Calculated results with some random noise added

Compound & System & Theory & Remark & Result \\
\hline
m-hafnium oxide & La-for-Hf substitution complexed with a C-for-O substitution & approximate HSE06 & the host may rearrange around C_O–La_Hf(+5); C_O–La_Hf(+5) may not be converged & transition level above valence band (+5/+3) 2.06 eV \\
monoclinic zirconia & Y-for-Zr substitution complexed with a Ti-for-Zr substitution & approximate HSE06 & the host may rearrange around Ti_Zr–Y_Zr(+1) & transition level above valence band (+1/0) 0.42 eV \\
α-quartz silica & Cu in an interstitial position complexed with a B-for-Si substitution & approximate HSE06 & - & transition level above valence band (+1/0) 2.41 eV \\
α-alumina & Zn-for-Al substitution complexed with a Ga-for-Al substitution & approximate HSE06 & some electrons of Ga_Al–Zn_Al(-3) may be the host's own & transition level above valence band (-1/-3) 7.63 eV \\